Surrogate-model predictions

P4/nmm NdOCl(001) on I4/mmm Ba3In2O6(001); ML-estimated r2SCAN+rVV10; interfacial work of separation 0.56 J m⁻²
P4/mmm MnGa(001) on I4/mcm Ta2Ni(211); ML-estimated r2SCAN+rVV10; interfacial work of separation 4.58 J m⁻²
P21/m NbSe3(001) on R-3m NaTlO2(10-14); ML-estimated r2SCAN+rVV10 (remark: this method failed a lab check: work of separation); interfacial work of separation 0.32 J m⁻²
P63/mmc Ti2GaN(10-11) on P63/mmc Ti2GaC(0001); ML-estimated r2SCAN+rVV10; interfacial work of separation 4.06 J m⁻²
P6222 NbSi2(0001) on P-3m1 Mg3Sb2(10-11); ML-estimated r2SCAN+rVV10 (remark: this method failed a lab check: work of separation); interfacial work of separation 1.57 J m⁻²
film of ZrTe2(0001) on CoAl(110); ML-estimated r2SCAN+rVV10; interfacial work of separation 1.01 J m⁻²
film of Ag2O(100) on Ba2ZnAs2(010); ML-estimated r2SCAN+rVV10; interfacial work of separation 2.02 J m⁻²
Pca21 HfO2(110) on R-3m BaGeF6(01-12); ML-estimated r2SCAN+rVV10; interfacial work of separation 1.71 J m⁻²
film of Ta2AlC(0001) on MgB2(0001); ML-estimated r2SCAN+rVV10; interfacial work of separation 8.21 J m⁻²
film of ZnO(10-10) on KCuO2(010); ML-estimated r2SCAN+rVV10; interfacial work of separation 0.43 J m⁻²
film of HoHg(100) on ZrSi2(021); ML-estimated r2SCAN+rVV10; interfacial work of separation 2.88 J m⁻²
film of Pt(100) on CoPt(001); ML-estimated r2SCAN+rVV10; interfacial work of separation 4.67 J m⁻²
film of NbGa3(101) on hexagonal NbN(10-10); ML-estimated r2SCAN+rVV10; interfacial work of separation 2.02 J m⁻²
film of PdGe(111) on Ti3B4(001); ML-estimated r2SCAN+rVV10; interfacial work of separation 3.26 J m⁻²
Fm-3m ScB12(110) on R-3m RbSmS2(10-14); ML-estimated r2SCAN+rVV10 (remark: this method failed a lab check: work of separation); interfacial work of separation 1.41 J m⁻²
Im-3m Cs(110) on Fd-3m LuRh2(111); ML-estimated r2SCAN+rVV10; interfacial work of separation 1.15 J m⁻²
Cr(110) coating on SrO(001); ML-estimated r2SCAN+rVV10 (remark: this method failed a lab check: a work of adhesion's change between two substrates); interfacial work of separation 1.2 J m⁻²
film of ZnGeAs2(100) on CaZrO3(010); ML-estimated r2SCAN+rVV10; interfacial work of separation 1.15 J m⁻²
film of Ru(10-10) on SnF4(001); ML-estimated r2SCAN+rVV10 (remark: this method failed a lab check: work of separation); interfacial work of separation 0.72 J m⁻²
Fd-3m Ti2C(100) on I-42d CuInTe2(001); ML-estimated r2SCAN+rVV10 (remark: this method failed a lab check: work of separation); interfacial work of separation 2.29 J m⁻²
P6/mmm NbAu2(10-11) on C2/c LaNbO4(110); ML-estimated r2SCAN+rVV10 (remark: this method failed a lab check: work of separation); interfacial work of separation 1.17 J m⁻²
Fe(110) coating on B-terminated TaB2(0001); ML-estimated r2SCAN+rVV10 (remark: this method has passed no lab check, and failed one on pairs that react); interfacial work of separation 4.37 J m⁻²
film of Ta(110) on NdAlO3(11-20); ML-estimated r2SCAN+rVV10 (remark: this method failed a lab check: work of separation); interfacial work of separation 2.31 J m⁻²
film of WC(10-10) on TaSb2(001); ML-estimated r2SCAN+rVV10; interfacial work of separation 3.62 J m⁻²